Predictions of a model fitted to DFT:

Calculations on LiInMo2O8 (C2/c) with ML-DFT-r2SCAN yield a shear modulus G of 49 GPa.

With ML-r2SCAN with HSE06 band edges, we obtain for a film of YCu2 on InAlP2(001) (remark: this method failed a lab check) a Schottky barrier height for electrons of 0.78 eV.

Calculations on ZrAlIn (Pnma) with ML-DFT-r2SCAN yield a compression modulus of 102 GPa.

With ML-r2SCAN+rVV10, we obtain for amorphous Hf56La21Sr18Nb5 oxide (remark: a learned potential made the glass) a material density of 7.48 g cm⁻³.

Calculations on hafnium diffusion via vacancies in LaHf9Pd3 (C2/m, #12) (path: the easiest) with ML-r2SCAN on a learned potential's paths yield a diffusion barrier of 0.90 eV.

Calculations on Zn3Sn3P4 (I-4m2) with ML-r2SCAN+rVV10 yield a formation energy per atom of -0.14 eV/atom.

Calculations on Si28.8La5.5O65.8 glass with ML-DFT-r2SCAN (remark: a learned potential made the glass) yield a formation energy of -3.04 eV/atom.

Calculations on Zn3Ni4Si3O12S (P-43n, #218) with ML-r2SCAN+U and HSE06 yield a high-frequency dielectric constant of 3.14.

Calculations on Si21.8Sr7.6Ba3.3P3.6O63.6 glass with ML-r2SCAN with HSE06's shift (remark: a learned potential made the glass; this method failed a lab check) yield a predicted Tauc gap energy E_T of 6.55 eV.

Calculations on MgMo3O7 (R3, #146) with ML-r2SCANh (remark: without LO-TO splitting) yield a highest phonon wavenumber at q = 0 (without LO–TO splitting) of 793 cm^-1.

Calculations on Bi2CdS4 (R-3m) with ML-r2SCAN and r2SCAN+rVV10 yield a static relative permittivity of 48.2.

Calculations on amorphous Ti63Ni37 oxide with ML-r2SCAN+rVV10 (remark: a learned potential made the glass) yield a material density of 4.40 g cm⁻³.